Estimates for ideal, clean interfaces

VH2 (111)/NdB6 (111) interface / ML-r²SCAN+rVV10 / work of separation 2.2 J/m²
NaInSe2 (10-14)/SrHfO3 (101) interface / ML-r²SCAN+rVV10 / work of separation 1 J/m²
Fm-3m ZrO2(111) on Fm-3m Li2S(111) / ML-r²SCAN+rVV10 / work of separation 0.5 J/m²
Ni3C (11-23)/NbAu2 (10-10) interface / ML-r²SCAN+rVV10 / work of separation 4.6 J/m²
RbTbS2 (10-11)/BaO (100) interface / ML-r²SCAN+rVV10 / work of separation 0.4 J/m²
C2/m NbSb2(20-1) on Imm2 Cu2SnTe3(010) / ML-r²SCAN+rVV10 / work of separation 0.6 J/m²
Th (100)/Pd3S (111) interface / ML-r²SCAN+rVV10 / work of separation 4.3 J/m²
Pb (111) on top of orthorhombic perovskite-structured CaTiO3 (001) / ML-r²SCAN+rVV10 (remark: this method failed a lab check: a work of adhesion's change between two substrates) / work of separation 0.4 J/m²
TbVO4 (100)/CdTe (110) interface / ML-r²SCAN+rVV10 / work of separation 0.5 J/m²
YNi2 (110)/ZrTe3 (001) interface / ML-r²SCAN+rVV10 / work of separation 2.1 J/m²
NbC (100)/Ti2AlN (10-10) interface / ML-r²SCAN+rVV10 / work of separation 1.7 J/m²
W2C (010)/ZrSi (001) interface / ML-r²SCAN+rVV10 / work of separation 4.3 J/m²
rhombohedral CuAlO2 (01-12)/SrHfO3 (001) interface / ML-r²SCAN+rVV10 / work of separation 1.6 J/m²
HoMg (110)/TiAl (110) interface / ML-r²SCAN+rVV10 / work of separation 2.3 J/m²
TiIr3 (100)/Sn (110) interface / ML-r²SCAN+rVV10 / work of separation 3.4 J/m²
P-3m1 PtS2(0001) on R-3m Sb2Te2Se(0001) / ML-r²SCAN+rVV10 / work of separation 0.3 J/m²
ScSb (100)/TiSi2 (010) (Cmcm) interface / ML-r²SCAN+rVV10 / work of separation 1.9 J/m²
TaO2 (100)/Pd20Te7 (11-20) interface / ML-r²SCAN+rVV10 / work of separation 0.7 J/m²
BaCu2S2 (001)/PbI2 (0001) [4H polytype] interface / ML-r²SCAN+rVV10 / work of separation 0.4 J/m²
YIr2 (111)/K2S (111) interface / ML-r²SCAN+rVV10 (remark: this method failed a lab check: work of separation) / work of separation 1.5 J/m²
Ir2P (100)/ScB2 (11-20) interface / ML-r²SCAN+rVV10 / work of separation 5.7 J/m²
YPd3 (100)/cubic ZnS (110) interface / ML-r²SCAN+rVV10 (remark: this method failed a lab check: work of separation) / work of separation 1.5 J/m²
P-31m Ta2N(0001) on P21/m HfSe3(001) / ML-r²SCAN+rVV10 (remark: this method failed a lab check: work of separation) / work of separation 3 J/m²
PtAl (110)/Th (100) interface / ML-r²SCAN+rVV10 / work of separation 3.6 J/m²
Os (10-11)/ScPO4 (110) interface / ML-r²SCAN+rVV10 (remark: this method failed a lab check: work of separation) / work of separation 1.1 J/m²
In (101)/MoSi2 (101) interface / ML-r²SCAN+rVV10 / work of separation 1.6 J/m²
Ti2O (01-11)/PtS (101) interface / ML-r²SCAN+rVV10 (remark: this method failed a lab check: work of separation) / work of separation 3.1 J/m²
PtTe2 (0001)/YIr2 (111) interface / ML-r²SCAN+rVV10 / work of separation 2.1 J/m²